# Surrogate-model predictions for real and hypothetical materials

At the ML-DFT (r2SCAN) level, MgCa4Ba in Pmma shows a resistivity at 300 K of 59 μΩ cm.

At the ML-DFT (r2SCAN) level, Mo3O8 in R-3m shows a resistivity at 300 K of 30 μΩ cm.

According to ML-DFT (r2SCAN), Y6SnP2S3 in Fmm2 has a resistivity at 300 K of 28 μΩ cm.

At the ML-DFT (r2SCAN) level, NiNbHf in P4/nmm shows a resistivity at 300 K of 26 μΩ cm.

According to ML-DFT (r2SCAN), ErPd6Si4 in P-6m2 has a resistivity at 300 K of 42 μΩ cm.

According to ML-DFT (PBEsol), Ga3ZnSr2Ge4 in P-4m2 has a resistivity at 300 K of 21 μΩ cm.

According to ML-DFT (r2SCAN), IrNi2CuZn2 in Cmmm has a resistivity at 300 K of 11 μΩ cm.

At the ML-DFT (r2SCAN) level, Cu7Mg4P6 in P4/nbm shows a resistivity at 300 K of 35 μΩ cm.

According to ML-PBEsol + SOC, Fe2DyGe2 in I4/mmm has a resistivity at 300 K of 25 μΩ cm.

At the ML-DFT (r2SCAN) level, Al2Os2Si in P4/nmm shows a resistivity at 300 K of 21 μΩ cm.

According to ML-DFT (r2SCAN), PdTi3 in Pm-3n has a resistivity at 300 K of 67 μΩ cm.

At the ML-DFT (r2SCAN) level, PtY in Cmcm shows a resistivity at 300 K of 14 μΩ cm.

According to ML-DFT (r2SCAN), NiTa2B3 in Cc has a resistivity at 300 K of 33 μΩ cm.

At the ML-DFT (r2SCAN) level, InRh2Ta2 in I4/mmm shows a resistivity at 300 K of 31 μΩ cm.

At the ML-DFT (r2SCAN) level, WNbLiKO6 in R3m shows a resistivity at 300 K of 23 μΩ cm.

According to ML-PBEsol + SOC, Pt2Zn3 in P63/mmc has a resistivity at 300 K of 10 μΩ cm.

According to ML-DFT (PBEsol), ThGeZn in P4/nmm has a resistivity at 300 K of 36 μΩ cm.

At the ML-DFT (PBEsol) level, GaZn4Pt3La2 in P-4m2 shows a resistivity at 300 K of 44 μΩ cm.

According to ML-DFT (r2SCAN), La6SnAs4 in Cmcm has a resistivity at 300 K of 115 μΩ cm.

At the ML-DFT (r2SCAN) level, MgRh2Sb in Fm-3m shows a resistivity at 300 K of 24 μΩ cm.

According to ML-DFT (r2SCAN), BiCu in Immm has a resistivity at 300 K of 17 μΩ cm.

At the ML-PBEsol + SOC level, Ti3C2N in Immm shows a resistivity at 300 K of 12 μΩ cm.

At the ML-DFT (r2SCAN) level, Ba2Cu2SnPt in P-6m2 shows a resistivity at 300 K of 33 μΩ cm.

At the ML-DFT (r2SCAN) level, PbTi3C in Cmcm shows a resistivity at 300 K of 35 μΩ cm.

According to ML-PBEsol + SOC, ZnNiSr2 in R3m has a resistivity at 300 K of 20 μΩ cm.

According to ML-DFT (r2SCAN), Dy4Rh7Ge6 in Im-3m has a resistivity at 300 K of 47 μΩ cm.

At the ML-DFT (r2SCAN) level, Au7MnYb8 in Pm-3m shows a resistivity at 300 K of 20 μΩ cm.

At the ML-DFT (r2SCAN) level, Zn17Tm2 in Cmm2 shows a resistivity at 300 K of 17 μΩ cm.

According to ML-DFT (r2SCAN), Mo2BaSi2C in Imma has a resistivity at 300 K of 59 μΩ cm.

According to ML-DFT (r2SCAN), Pu3Ti6Si9Ni16 in Pm has a resistivity at 300 K of 143 μΩ cm.

According to ML-DFT (r2SCAN), AgSc3C in R-3c has a resistivity at 300 K of 98 μΩ cm.

At the ML-DFT (PBEsol) level, AlNd3O in Pm-3m shows a resistivity at 300 K of 27 μΩ cm.